Machine-learning estimates, not calculations

Compound & Theory & Remark & Result \\
\hline
I4/mmm TiGa3(001)/Fm-3m Cu(110) interface & ML-estimated r²SCAN+rVV10 & - & work of separation (WoS) 2.97 J/m^2 \\
Pm-3m VRh3(111)/Fm-3m PtIn2(110) interface & ML-estimated r²SCAN+rVV10 & - & work of separation (WoS) 3.07 J/m^2 \\
Pmn21 Cu2CdGeS4(010)/Cmcm CaPtO3(010) interface & ML-estimated r²SCAN+rVV10 & - & work of separation (WoS) 0.87 J/m^2 \\
P4/nmm SnO(001) on Fm-3m MgO(100) & ML-estimated r²SCAN+rVV10 & - & work of separation (WoS) 0.31 J/m^2 \\
Cr(110) on OsO2(101) (rutile structure) & ML-estimated r²SCAN+rVV10 & this method has passed no lab check, and failed one on pairs that react & interfacial cleavage energy 4.66 J/m^2 \\
Pm-3m PrB6(111)/I41/amd Sn(101) interface & ML-estimated r²SCAN+rVV10 & - & work of separation (WoS) 1.01 J/m^2 \\
Cmcm Pd3S(001)/R-3m Bi2Te2S(0001) interface & ML-estimated r²SCAN+rVV10 & this method failed a lab check: work of separation & work of separation (WoS) 1.26 J/m^2 \\
P-3m1 Ta2C(0001) on I4/mcm Hf2Si(101) & ML-estimated r²SCAN+rVV10 & - & work of separation (WoS) 4.28 J/m^2 \\